Estimates for ideal, clean interfaces

cubic Ta (111) on a tetragonal TiAlN2 (001) [rock salt (100)] substrate; ML-predicted r2SCAN+rVV10; work of separation (WoS): 3.1 J/m2
monoclinic Co2Al9 (101) on a cubic Cu2O (111) substrate; ML-predicted r2SCAN+rVV10 (remark: this method failed a lab check: work of separation); work of separation (WoS): 2.31 J/m2
monoclinic CuAl (11-2) on an orthorhombic V2B3 (010) substrate; ML-predicted r2SCAN+rVV10; work of separation (WoS): 3.88 J/m2
cubic Co2FeAl (100) on a monoclinic Ni3Sn4 (001) substrate; ML-predicted r2SCAN+rVV10; work of separation (WoS): 4.02 J/m2
hexagonal Zr2InN (10-10) on a tetragonal Ba4As2O (001) substrate; ML-predicted r2SCAN+rVV10 (remark: this method failed a lab check: work of separation); work of separation (WoS): 1.15 J/m2
P6/mmm MgB2(10-11) on R-3m Bi4Se3(0001); ML-predicted r2SCAN+rVV10; work of separation (WoS): 0.72 J/m2
cubic CdTe (100) on a tetragonal FeF2 (001) substrate; ML-predicted r2SCAN+rVV10; work of separation (WoS): 0.73 J/m2
cubic RbI (100) on a tetragonal CsAuCl3 (112) substrate; ML-predicted r2SCAN+rVV10; work of separation (WoS): 0.13 J/m2
monoclinic Ba3As14 (011) on a trigonal BaZnO2 (10-10) substrate; ML-predicted r2SCAN+rVV10; work of separation (WoS): 0.63 J/m2
Cu (111) on a RuB2 (110) (ruthenium diboride structure) substrate; ML-predicted r2SCAN+rVV10 (remark: this method has passed no lab check, and failed one on pairs that react); interfacial cleavage energy: 3.42 J/m2
cubic PdSb2 (111) on a cubic Mg2Sn (111) substrate; ML-predicted r2SCAN+rVV10 (remark: this method failed a lab check: work of separation); work of separation (WoS): 1.8 J/m2
hexagonal LaSeF (0001) on a cubic Na2Se (111) substrate; ML-predicted r2SCAN+rVV10; work of separation (WoS): 0.88 J/m2
hexagonal SrAg5 (0001) on a tetragonal Mo2N (101) substrate; ML-predicted r2SCAN+rVV10; work of separation (WoS): 2.7 J/m2
trigonal SrMg2N2 (0001) on an orthorhombic Ba3P4 (100) substrate; ML-predicted r2SCAN+rVV10; work of separation (WoS): 0.88 J/m2
tetragonal MoO2 (101) on a hexagonal InN (10-10) substrate; ML-predicted r2SCAN+rVV10 (remark: this method failed a lab check: work of separation); work of separation (WoS): 1.34 J/m2
trigonal BeF2 (10-11) on a cubic ZnS (110) substrate; ML-predicted r2SCAN+rVV10; work of separation (WoS): 0.43 J/m2
Fd-3m NdPt2(110) on Fm-3m Co(110); ML-predicted r2SCAN+rVV10; work of separation (WoS): 3.4 J/m2
hexagonal YGa2 (11-20) on a rhombohedral PdCoO2 (01-12) substrate; ML-predicted r2SCAN+rVV10; work of separation (WoS): 2.53 J/m2
orthorhombic Cu2GeTe3 (101) on a trigonal Ge2As2Te5 (0001) substrate; ML-predicted r2SCAN+rVV10 (remark: this method failed a lab check: work of separation); work of separation (WoS): 0.53 J/m2
orthorhombic NiGe (101) on a tetragonal CuPN2 (100) substrate; ML-predicted r2SCAN+rVV10 (remark: this method failed a lab check: work of separation); work of separation (WoS): 2.53 J/m2
Pm-3m HoHg(111) on F-43m CdSe(100); ML-predicted r2SCAN+rVV10 (remark: this method failed a lab check: work of separation); work of separation (WoS): 2.31 J/m2
hexagonal Be (0001) on a tetragonal AgAlTe2 (110) substrate; ML-predicted r2SCAN+rVV10 (remark: this method failed a lab check: work of separation); work of separation (WoS): 0.78 J/m2
Pm-3m YbHg(100) on P63/mmc RhTe(10-11); ML-predicted r2SCAN+rVV10; work of separation (WoS): 2.64 J/m2
cubic Mo3Si (100) on a cubic La2Sn2O7 (100) substrate; ML-predicted r2SCAN+rVV10 (remark: this method failed a lab check: work of separation); work of separation (WoS): 1.57 J/m2